According to ML-r2SCAN, without spin-orbit coupling, over all directions, CuTlO<sub>2</sub> [P6<sub>3</sub>/mmc] has an effective mass of electrons of 0.42 m_0.
At the ML-r2SCAN+rVV10 level, C<sub>7</sub>H<sub>14</sub>BrN<sub>10</sub>NdO<sub>6</sub> [P-1] shows an effective mass of electrons of 12.8 m_0.
According to ML-DFT (r2SCAN), La<sub>2</sub>MnO<sub>2</sub>Se<sub>2</sub> [Cmc2<sub>1</sub>] has an effective mass of electrons of 1.22 m_0.
According to ML-DFT (r2SCAN), BaSrAlAg2RhF12 [P21/c] has an effective mass of electrons of 6.1 m_0.
According to ML-r2SCAN, without spin-orbit coupling, over all directions, AgAuSe [Cmcm] has an effective mass of electrons of 0.31 m_0.
According to ML-r2SCAN+U+rVV10, TlCrI<sub>2</sub>Cl [P2<sub>1</sub>] has an effective mass of electrons of 2.11 m_0.
At the ML-r2SCAN+rVV10 level, C<sub>14</sub>H<sub>19</sub>ClO<sub>4</sub>S [P2<sub>1</sub>] shows an effective mass of electrons of 8.1 m_0.
At the ML-r2SCAN+rVV10 level, C<sub>4</sub>H<sub>5</sub>TeTi<sub>2</sub>I [P-1] shows an effective mass of electrons of 5.5 m_0.
According to ML-DFT (r2SCAN), Sr<sub>2</sub>ScO<sub>3</sub>F [P4/nmm] has an effective mass of electrons of 0.61 m_0.
At the ML-r2SCAN+rVV10 level, Ca3AsN [Pnma] shows an effective mass of electrons of 0.44 m_0.
At the ML-r2SCAN+rVV10 level, K<sub>7</sub>NaTh<sub>4</sub>Ag<sub>8</sub>Te<sub>16</sub> [C2/m] shows an effective mass of electrons of 0.86 m_0.
According to ML-r2SCAN+rVV10, CsNH [Cmcm] has an effective mass of electrons of 0.80 m_0.
At the ML-r2SCAN+rVV10 level, C<sub>11</sub>H<sub>15</sub>F<sub>2</sub>NO<sub>2</sub> [P2<sub>1</sub>] shows an effective mass of electrons of 6.6 m_0.
According to ML-r2SCAN+rVV10, CaY<sub>2</sub>ThTe<sub>6</sub> [P3m1] has an effective mass of electrons of 0.88 m_0.
According to ML-DFT (r2SCAN), RaAl(BO3)F2 [P63/m] has an effective mass of electrons of 0.43 m_0.
According to ML-DFT (r2SCAN), Mg<sub>4</sub>Zn<sub>3</sub>HgS<sub>8</sub> [R-3m] has an effective mass of electrons of 0.29 m_0.
According to ML-DFT (r2SCAN), CaMgSi [Pnma] has an effective mass of electrons of 0.35 m_0.
According to ML-DFT (r2SCAN), KCuO2 [Cmcm] has an effective mass of electrons of 1.60 m_0.
At the ML-r2SCAN+U level, Zn<sub>3</sub>NiO<sub>4</sub> [I-42m] shows an effective mass of electrons of 0.248 m_0.
According to ML-DFT (r2SCAN), CdBiAlS<sub>4</sub> [Imma] has an effective mass of electrons of 0.34 m_0.
According to ML-DFT (r2SCAN), GaAg3SnS4 [I-42m] has an effective mass of electrons of 0.45 m_0.
According to ML-r2SCAN+rVV10, RbBP<sub>2</sub>Se<sub>7</sub> [C2] has an effective mass of electrons of 0.70 m_0.
According to ML-r2SCAN+rVV10, Si7H13CoN6 [Fddd] has an effective mass of electrons of 5.2 m_0.
At the ML-r2SCAN+U level, CsMnCrF<sub>6</sub> [Imma] shows an effective mass of electrons of 2.40 m_0.